compound, space group, theory, remark, result
"Ni2In3(01-11) [P-3m1]/BaAl2Te4(100) [P4/nbm] interface, lattice match 2", -, ML-r2SCAN+rVV10 with HSE06 band edges, this method failed a lab check, electron barrier 0.38 eV
Ca5Ag3 on a Si(100) substrate, -, ML-r2SCAN with HSE06 band edges, this method failed a lab check, electron barrier 0.19 eV
AlCu7P, Pmmm, ML-DFT-LDA, -, bulk modulus 170 GPa
GaCaNaF6, P1, ML-r2SCAN meta-GGA, -, electronic permittivity by r2SCAN 2.02